## O₃₂Sb₁₂Ta₃V (space group P3m1)
ML-DFT-r2SCAN results
remark: without LO-TO splitting
highest zone-center phonon frequency: 897 cm-1

## BeP2 (space group C2/c), O on P's site
ML-r²SCAN with HSE06 band edges results
remark: further charges may be stable
transition level above valence band (+1/0): 0.33 eV

## Hg₀.₁₈₇₅Zn₀.₈₁₂₅S₀.₉₃₇₅Se₀.₀₆₂₅/In₀.₄₃₇₅Al₀.₅₆₂₅As interface on Ge(110)
ML-HSE06 with spin–orbit coupling results
remark: this method failed a lab check
hole barrier from the first layer into the second: -1.13 eV

## a-(HfO₂)₀.₅₅₇(SiO₂)₀.₄₁₂(La₂O₃)₀.₀₃₁
ML-r²SCAN+rVV10 results
remark: a learned potential made the glass
density: 6.26 g/cm³

## Gd3Ag4Zn4 (space group Immm), (100) surface
ML-DFT-r2SCAN results
work function: 3.74 eV

## interface between a-Ca₀.₆Si₀.₄O₁.₂As₀.₁₃ and 4H-SiC
ML-r²SCAN with hybrid band edges results
remark: a learned potential made the glass; this method failed a lab check
electron barrier: 0.82 eV

## V6FeTc35Ge14Mo19 (space group R3m), (11-20) surface
ML-DFT-r2SCAN results
surface energy: 2.63 J/m2

## GeIn₂Te₄ (space group I4̄)
ML-DFT-HSE06 results
predicted band gap: 0.98 eV